| compound | method | remark | n-type barrier height [eV] |
|---|---|---|---|
| SnS monolayer supported on TaSe2 | ML-r2SCAN+rVV10 with HSE06 band edges | this method failed a lab check | 1.90 |
| SnO monolayer supported on VN(100) | ML-r2SCAN+rVV10 with HSE06 band edges | this method failed a lab check | 1.45 |
| monolayer SnSe on Sc(10-10) | ML-r2SCAN+rVV10 with HSE06 band edges | this method failed a lab check | 0.60 |
| monolayer MoSe2 on VS2 | ML-r2SCAN+rVV10 with HSE06 band edges | this method failed a lab check | 1.51 |
| monolayer PtS2 on NbN(100) | ML-r2SCAN+rVV10 with HSE06 band edges | this method failed a lab check | 0.89 |
| MoTe2 monolayer supported on Al(100) | ML-r2SCAN+rVV10 with HSE06 band edges | this method failed a lab check | 0.63 |
| WSSe monolayer (Se side down) supported on V(100) | ML-r2SCAN+rVV10 with HSE06 band edges | this method failed a lab check | 0.85 |
| ZrS2 monolayer supported on Ti3C2Cl2 | ML-r2SCAN+rVV10 with HSE06 band edges | this method failed a lab check | 0.25 |